Q: What does ML-r²SCAN give for a dilute Rh solute in Ta in Im-3m?
A: The heat of solution from its element is -1.49 eV.

Task: estimate the ML-r²SCAN result for orthorhombic NaSrBr₃ (120) in Pnma.
Answer: surface energy 0.24 J/m²